Output of a DFT surrogate (not simulated directly).

With ML-GGA-PBEsol, we obtain for CuBaGeN (P4/nmm) a modulus of rigidity (G) of 34.3 GPa.
With ML-HSE, we obtain for ReGeSbPd₃ (C2) an estimated electronic band gap of 0.00 eV.
With ML-r2SCAN with HSE06 band edges, we obtain for Mn on Cu's site in RbCu2VS4 (Ama2) (remark: further charges may be stable) an ε(+/0) − Ev of 0.80 eV.
With ML-r2SCAN+rVV10, we obtain for SrF₂(111) with a CuAu(101) overlayer (remark: this method failed a lab check) a work of separation W_sep of 0.46 J/m2.
With ML-HSEsol, we obtain for RbNbO3 (P4mm) a ΔHf of -2.61 eV/atom.
With ML-HSE06, on the structure from r2SCAN, we obtain for CdTiO3 (P-3) an optical dielectric constant ε∞ calculated with HSE06 of 4.72.
Calculations on PbHfO₃/KNbO₃, coherently strained to (001)-oriented KSbO₃ with an ML model of a dielectric-dependent hybrid+SOC (remark: this method failed a lab check) yield a barrier height for electrons going from PbHfO₃ to KNbO₃ of -0.93 eV.
Calculations on a C monovacancy in NaCSe₃ (P2₁/c) with ML-HSE (remark: further charges may be stable) yield an ε(0/-) − Ev of 1.38 eV.